MgAg4Pt [C2/m, monoclinic] was studied in ML-DFT (r2SCAN), where its colour CIELAB (L*) equals 85.
NiTiB2O6 [R-3, rhombohedral] was studied in ML-DFT (r2SCAN), where its predicted least direct gap equals 2.5 eV.
Within ML-DFT (r2SCAN), Ga3Pd4ScBa2 [P-4m2, tetragonal] is found to have an elastic constant (C44) of 24 GPa.
Na9NbV2O12 [Cmm2] was studied in ML-r2SCAN+rVV10 shifted to the HSE06 gap, where its onset of direct absorption at 10 per μm equals 5.2 eV.
CsCdZnBr5 [C2/c] was studied in ML-r2SCAN+rVV10, where its electron mass (along c) equals 0.4 m_e.
WHf10Ba12O35 [Cmcm, orthorhombic] was studied in ML-DFT (r2SCAN), where its electronic polarisability equals 71 Å³ per formula unit.
CaTl2Ge2Pt7 [P4_2/mnm, tetragonal] was studied in ML-DFT (r2SCAN), where its formation energy with spin-orbit coupling equals -0.4 eV/atom.
Co3GdSr2SiGe2 [R3m, rhombohedral] was studied in ML-DFT (r2SCAN), where its elastic constant (C11) equals 135 GPa.